formula & symmetry & case & theory & remark & result \\
\hline
amorphous Ti21Te79 & - & - & ML-r2SCAN+rVV10 & a learned potential made the glass & gravimetric density 5.36 g/cm^3 \\
C$_{14}$H$_{11}$NO & No. 2 & - & ML-HSE & - & low-frequency dielectric constant 3.93 \\
LiI(111)/SrO$_2$(001), coincidence cell 2 & - & - & ML-r2SCAN+rVV10 with HSE06 band edges & - & valence band offset of LiI with respect to SrO$_2$ 0.89 eV \\
MgMoN$_4$Na$_4$ (001) & No. 23 & - & ML-GGA-PBEsol & - & γ$_{surf}$ 0.69 J m-2 \\
c-BN(001) contacted by VSn$_2$ & - & - & ML-r²SCAN & - & γ$_{int}$ 4.33 J m-2 \\
InP(100) contacted by YAg & - & - & ML-r²SCAN & - & γ$_{int}$ -1.62 J m-2 \\
CdMg$_2$S$_2$Se & No. 156 & interstitial S diffusion, ion charge: -2, path: the easiest & ML-r2SCAN+rVV10 on a learned potential's paths & - & migration energy 0.55 eV \\
Bi(0001) on top of PbWO$_4$(001) & - & - & ML-r2SCAN+rVV10 with HSE06 band edges & - & n-type Schottky barrier height 1.10 eV \\
PbS$_4$Tm$_2$ (010) & No. 62 & - & ML-r²SCAN & 4f levels left out & IP 5.74 eV \\
KRhO4 & I41/a & - & ML-PBEsol+U & - & high-frequency relative permittivity 4.53 \\
AgGaHg$_2$S$_4$ & No. 31 & substitutional Sr impurity at the Ag site, at the allowed chemical potentials that minimize its formation energy & ML-r2SCAN+rVV10 with HSE06 band edges & further charges may be stable & defect formation energy E^f for a mid-gap Fermi level 0.55 eV \\
amorphous barium silicon hafnium oxide (Si/(Ba+Si+Hf) = 0.28, Hf/(Ba+Si+Hf) = 0.19) & - & - & ML-r2SCAN+rVV10 & a learned potential made the glass & elastic modulus (E) 56 GPa \\